{"compound": "Sm3Pt7O4", "space_group": "C2/m", "system": "(11-1) surface", "method": "ML-r2SCAN meta-GGA", "energy of adsorption of OH (r²SCAN meta-GGA) [eV]": -0.6}
{"compound": "amorphous Hf52Si43Sr5 oxide", "method": "ML-r2SCAN meta-GGA", "remark": "a learned potential made the glass", "static dielectric constant": 10}
{"compound": "AuCuTi", "space_group": "C2/m, monoclinic", "method": "ML-r2SCAN meta-GGA", "intrinsic resistivity at 300 K [μΩ-cm]": 30}
{"compound": "Cu5SrP3 (110)", "space_group": "Cmcm, orthorhombic", "method": "ML-r2SCAN+rVV10", "WF [eV]": 3.9}
{"compound": "Cu2Sr4O7", "space_group": "C2/m, monoclinic", "method": "ML-r2SCAN+U", "shear modulus [GPa]": 57}
{"compound": "Tl3Se4", "space_group": "I-43d, cubic", "method": "ML-r2SCAN, quasi-harmonic to first order", "mean linear thermal expansion coefficient at 300 K from r2SCAN [ppm/K]": 24}
{"compound": "HfRu2Si", "space_group": "Pc, monoclinic", "system": "hafnium vacancy, in the growth limit that most favours this defect", "method": "ML-r2SCAN with HSE06 band edges", "remark": "further charges may be stable", "defect formation energy at mid-gap [eV]": 1.7}
{"compound": "Mg2CaTe3", "space_group": "Pnnm, orthorhombic", "method": "ML-r2SCAN+rVV10", "estimated band-gap energy [eV]": 2.2}
{"compound": "Na3P", "space_group": "P63/mmc, hexagonal", "method": "ML-r2SCAN+rVV10", "electron band mass [mₑ]": 0.16}
{"compound": "amorphous Zn72Zr16As8Si4 oxide", "method": "ML-r2SCAN+rVV10", "remark": "a learned potential made the glass", "gravimetric density [g/cm^3]": 5.3}
{"compound": "Cu2Ga2Zr2MgLi2S10", "space_group": "C2/c, monoclinic", "method": "ML-HSE06 hybrid DFT", "estimated band-gap energy [eV]": 1.4}
{"compound": "Pt(001) deposited on Ca-terminated CaZrO3(010)", "method": "ML-r2SCAN+rVV10", "remark": "this method failed a lab check", "work of separation W_sep [J m-2]": 1.5}
{"compound": "Ru2Cu6Mn10HfY2", "space_group": "R3m, rhombohedral", "method": "ML-r2SCAN meta-GGA", "unscreened plasma frequency [eV]": 1.7}
{"compound": "Ti2Pd3 contact to CdSe(0001)", "method": "ML-r2SCAN with HSE06 band edges", "remark": "this method failed a lab check", "n-type SBH [eV]": -0.4}
{"compound": "MoRhGaO6", "space_group": "P42nm, tetragonal", "method": "ML-r2SCAN meta-GGA", "electron band mass [mₑ]": 1.2}
{"compound": "Cu2Ti2C", "space_group": "R-3m, rhombohedral", "method": "ML-r2SCAN meta-GGA", "unscreened plasma frequency [eV]": 3.7}
{"compound": "In0.9375Ga0.0625P0.5625Sb0.4375/In0.75Al0.0625Ga0.1875P heterojunction on a (001) GaSb substrate", "method": "ML-HSE06 with spin–orbit coupling", "remark": "this method failed a lab check", "conduction band lineup (In0.75Al0.0625Ga0.1875P measured from In0.9375Ga0.0625P0.5625Sb0.4375) [eV]": 0.0}
{"compound": "BiCsO2", "space_group": "Cc, monoclinic", "method": "ML-r2SCAN+rVV10", "E_f [eV atom⁻¹]": -1.5}
{"compound": "Ir2TiZrSb2", "space_group": "Pm, monoclinic", "method": "ML-r2SCAN+rVV10", "bulk elastic modulus [GPa]": 170}
{"compound": "CoSi3", "space_group": "P42/mnm, tetragonal", "method": "ML-r2SCAN meta-GGA", "mean linear CTE at 300 K [ppm/K]": 8}
{"compound": "SbI3 (2L)", "method": "ML-r2SCAN+rVV10", "remark": "this method failed a lab check", "ideal work of separation [J m-2]": 0.19}
{"compound": "Zr2NiCdO6", "space_group": "C2/c, monoclinic", "method": "ML-r2SCAN+U", "E_f [eV atom⁻¹]": -2.7}
{"compound": "face-centered cubic Rh", "system": "dilute Au dopant", "method": "ML-r2SCAN meta-GGA", "impurity solution energy relative to its pure element [eV]": 0.8}
{"compound": "W4Pd4Ag4Sc3Ca3", "space_group": "Pmn21, orthorhombic", "method": "ML-r2SCAN meta-GGA", "bulk elastic modulus [GPa]": 100}
{"compound": "P-6m2 MoC(10-10)/Pnma SrRuO3(010)", "method": "ML-r2SCAN+rVV10", "remark": "this method failed a lab check", "work of separation W_sep [J m-2]": 2.9}
{"compound": "Pd3P contact to 6H-SiC(000-1)", "method": "ML-r2SCAN meta-GGA", "specific interfacial energy [J m-2]": 1.1}
{"compound": "Si-C-Fe glass (4 at.% C and 4 at.% Fe, balance Si, ρ = 2.096 g/cm³)", "method": "ML-r2SCAN+rVV10", "remark": "a learned potential made the glass", "formation energy per atom [eV atom⁻¹]": 0.3}
{"compound": "ZnMgN", "space_group": "P4/nmm, tetragonal", "system": "neutral nitrogen vacancy, at the N-rich extreme", "method": "ML-r2SCAN+rVV10", "ΔE_f [eV]": 1.6}
{"compound": "K0.5Na0.5NbO3/KTa0.25Nb0.75O3 heterojunction on a (001) SrTiO3 substrate", "method": "an ML model of a dielectric-dependent hybrid with spin–orbit coupling", "remark": "this method failed a lab check", "valence band lineup (K0.5Na0.5NbO3 measured from KTa0.25Nb0.75O3) [eV]": 0.1}
{"compound": "YLa3Te2I4", "space_group": "P-6m2, hexagonal", "method": "ML-r2SCAN+rVV10", "estimated band-gap energy [eV]": 0.0}
{"compound": "ZrCu2Br6", "space_group": "R-3, rhombohedral", "method": "ML-r2SCAN and r2SCAN+rVV10", "ε_∞": 5.1}
{"compound": "ZnIn5Ga4", "space_group": "C2/m", "system": "(31-2) surface", "method": "ML-RPBE", "RPBE E_ad(OOH) [eV]": 3.5}